Surrogate-model predictions for possibly hypothetical materials (not first-principles results)

We ran ML-r²SCAN+rVV10 on C10H8CoN14 in P2/m and found that its formation energy is 0.2 eV/atom.

We ran ML-DFT-r2SCAN on V4CAs3 in P6_3/mmc and found that its formation energy is -0.6 eV/atom.